Estimates, from a fitted model

ML-estimated Debye characteristic temperature [K]
LiY₃O₆ (lithium yttrium oxide) is 460
GeHgOSe is 160
Ni₂Pb₂Sm intermetallic is 190
ZrMn7Al8Fe6Co9 is 470
PdP₃ (palladium phosphide) is 400
Ca₃.₇Lu₀.₃Bi₃ intermetallic is 180
V₆W₆C (vanadium tungsten carbide) is 390
Fe₂.₁Mn₀.₇₅Sn₀.₉Sb₀.₂₅ (iron manganese tin antimonide) is 310